Surrogate-model predictions

Calculations on Hf2Ge(112) [I4/mcm] deposited on Ti2AlN(0001) [P6_3/mmc] with ML-r²SCAN+rVV10 yield a work per unit area to separate the interface into two free surfaces of 3.9 J/m².
With ML-r²SCAN+rVV10, we obtain for Hf2Te(001) [C2/m] deposited on YNiSb(110) [F-43m] (remark: this method failed a lab check: work of separation) a work per unit area to separate the interface into two free surfaces of 1.33 J/m².
Calculations on NbN(10-10) [P-6m2] deposited on AlSb(100) [F-43m] with ML-r²SCAN+rVV10 (remark: this method failed a lab check: work of separation) yield a work per unit area to separate the interface into two free surfaces of 1.02 J/m².
With ML-r²SCAN+rVV10, we obtain for Mo3B2(201) [P4/mbm] deposited on MgCu2(110) [Fd-3m] a work per unit area to separate the interface into two free surfaces of 3.46 J/m².
With ML-r²SCAN+rVV10, we obtain for ThGe(100) [Fm-3m] deposited on Cd(10-11) [P6_3/mmc] a work per unit area to separate the interface into two free surfaces of 1.53 J/m².
With ML-r²SCAN+rVV10, we obtain for a TiAl(101) coating on Si-ended V3Si(111) (A15 structure) (remark: this method has passed no lab check, and failed one on pairs that react) a reversible work per unit area to separate the interface into two free surfaces of 3.5 J/m².
With ML-r²SCAN+rVV10, we obtain for I4/mmm ZrH2(101) on Pnma ThSe2(101) (remark: this method failed a lab check: work of separation) a work per unit area to separate the interface into two free surfaces of 0.8 J/m².
With ML-r²SCAN+rVV10, we obtain for CrO2(110) [P4_2/mnm] deposited on Sr(10-11) [P6_3/mmc] a work per unit area to separate the interface into two free surfaces of 3.36 J/m².
Calculations on I4/m Hf5Te4(100) on R-3c Ni3C(10-14) with ML-r²SCAN+rVV10 yield a work per unit area to separate the interface into two free surfaces of 2.69 J/m².
Calculations on Ta2N(10-10) [P-31m] deposited on TbMg(110) [Pm-3m] with ML-r²SCAN+rVV10 yield a work per unit area to separate the interface into two free surfaces of 2.82 J/m².
With ML-r²SCAN+rVV10, we obtain for Cu3Au(111) on Nb-ended NbB2(0001) (aluminium diboride structure) (remark: this method has passed no lab check, and failed one on pairs that react) a reversible work per unit area to separate the interface into two free surfaces of 4.14 J/m².
With ML-r²SCAN+rVV10, we obtain for a Sr(111) coating on SiC(10−10) (4H structure) (remark: this method failed its lab check) a reversible work per unit area to separate the interface into two free surfaces of 2.22 J/m².